According to ML-r2SCAN+U, CsMgI3 [Cmc21] (remark: without LO-TO splitting) has a highest zone-center phonon of 254 cm-1.